Values estimated by a neural network for possibly hypothetical materials (not calculations).

When Cs4VInTe7P4S7 in P-1 is calculated with ML-r²SCAN+rVV10, the effective mass of electrons is 11.4 m₀.
When ordered In0.4Ga0.6N in C2 is calculated with ML-r²SCAN, the ε∞ (r2SCAN) is 6.69.
We ran ML-r²SCAN on amorphous IGTO (Sn:In:Ga = 47:37:16) (remark: a learned potential made the glass) and found that its static dielectric constant is 14.9.
When Fe9 Ge4 Pd3 in I-4m2 is calculated with ML-r²SCAN, the shear modulus G is 42.8 GPa.
We ran ML-r²SCAN+rVV10 on amorphous W23.5Al2.3O74.1 (remark: a learned potential made the glass) and found that its formation energy per atom (E_form) is -2.27 eV per atom.
We ran ML-r²SCAN on the (110) Cu1 Ir1 Sc1 Zr1 surface in F-43m and found that its surface energy γ is 1.59 J m⁻².
We ran ML-r²SCAN+rVV10 on amorphous Bi9.8Zr8.4Hf7.7Ta7.7O66.3 (remark: a learned potential made the glass) and found that its modulus of elasticity in tension is 95 GPa.
We ran ML-r²SCAN+rVV10 on CrSnGeMoSe10 in P21 and found that its estimated Eg is 0.54 eV.
We ran ML-r²SCAN on Co2 Ga1 Sb1 V2 in I-42d (at a temperature of 300 K) and found that its kL (no isotope scattering) is 16.3 W m⁻¹ K⁻¹.
We ran ML-r²SCAN+rVV10 on P63/mmc Re(0001) on I41/amd ZrSiO4(110), fit 2 (remark: this method failed a lab check) and found that its work of separation (WoS) is 1.37 J m⁻².
When amorphous Si90Y10 oxide is calculated with ML-r²SCAN (remark: a learned potential made the glass), the formation energy per atom (ΔEf) is -2.99 eV per atom.
When H3 In5 P6 in I-43m is calculated with ML-r²SCAN, the ε∞ (r2SCAN) is 8.8.
When As1 Ge1 In1 O6 in P2/m is calculated with ML-HSE06, the estimated Eg is 3.48 eV.
We ran ML-r²SCAN+rVV10 with HSE06 band edges on NiAl(110) on BeAl2O4(101) (olivine structure) and found that its φBn is 4.30 eV.
We ran ML-r²SCAN+rVV10 with HSE06 band edges on Pnma Ir2Si(001) on Pm-3m K3AuO(110) (remark: this method failed a lab check) and found that its φBn is 0.67 eV.
When the In0.5Ga0.5As0.0625Sb0.9375/In0.8125Ga0.1875P interface (substrate: In0.625Al0.375As(001)) is calculated with ML-HSE06 + spin-orbit coupling (remark: this method failed a lab check), the conduction band lineup (second layer measured from the first layer) is -0.26 eV.